Calculated results with some random noise added

4H-SiC, carbon on the silicon site next to a S_C substitution; approximate HSE06 (remark: C_Si–S_C(+2) can rearrange into a lower defect; C_Si–S_C can rearrange into a lower defect); +2/+1 level relative to the VBM: 1.6 eV